Al3Ga2Cu5Mo6W4O40 [Cm]
functional: ML-r2SCANh
electronic permittivity: 4.69

Bi2V3O8 (bismuth vanadium oxide) [C2/c]
functional: ML-HSE06
electronic permittivity: 6.19

SrSc2Se4 (strontium scandium selenide) [P2_1/c]
functional: ML-HSE06, on the structure from r2SCANh
electronic permittivity in HSE06: 6.85

Ag2ZnSiTeS3 [Cm]
functional: ML-r²SCAN
electronic permittivity: 6.76

Na2CuTiO4 (sodium copper titanium oxide) [P-1]
functional: ML-HSE06, on the structure from r2SCAN
electronic permittivity: 4.00

NiTiCr2O6 (nickel titanium chromium oxide) [P2_1/c]
functional: ML-r2SCAN+U and PBEsol+U
electronic permittivity: 7.22

SrCr2Cl12 (strontium chromium chloride) [P4_2nm]
functional: ML-r2SCAN+U+rVV10 and HSE06
electronic permittivity: 4.43

Ca(TiO)2(AsO4)2 [P2_1/c]
functional: ML-HSE06
electronic permittivity: 3.64

TiMn3SnP4O18 [P-1]
functional: ML-HSE06
electronic permittivity: 3.38

AgCd2AlTe4 [I-42m]
functional: ML-r²SCAN
electronic permittivity by r2SCAN: 7.54

Mn3Se2S [P-3m1]
functional: ML-HSE06
electronic permittivity: 7.92

Ba(AsF6)F [P-1]
functional: ML-r²SCAN
electronic permittivity: 2.18

Ag2CuPSe4 [Pmn21]
functional: ML-r²SCAN
electronic permittivity by r2SCAN: 9.8

MgPdF6 [R-3]
functional: ML-r²SCAN
electronic permittivity by r2SCAN: 2.84

HfSn2O6 (hafnium tin oxide) [P4_2/mnm]
functional: ML-r²SCAN
electronic permittivity by r2SCAN: 4.14

C6H5N3 [P2_1/m]
functional: ML-HSE06
electronic permittivity: 2.89

Sr2AlSbO5 [Pca2_1]
functional: ML-r²SCAN
electronic permittivity: 3.54

Zn2Pt2Pb2W3O16 [P2/c]
functional: ML-r²SCAN
electronic permittivity by r2SCAN: 5.65

KZnCuSBr4 [R3]
functional: ML-r²SCAN
electronic permittivity by r2SCAN: 3.77

In2V2O7 [C2/m]
functional: ML-HSE06, on the structure from r2SCAN+U
electronic permittivity in HSE06: 4.89

Sc2U4O15 (scandium uranium oxide) [P-1]
functional: ML-HSE06
electronic permittivity: 4.53

gadolinium trihydroxide [P6_3/m]
functional: ML-HSE06
electronic permittivity: 3.06

Rb2Ta3F9 (rubidium tantalum fluoride) [C2/m]
functional: ML-r²SCAN
electronic permittivity by r2SCAN: 2.73

Ti2(SeO4)3 [C2]
functional: ML-r2SCAN+U and HSE06
electronic permittivity: 3.47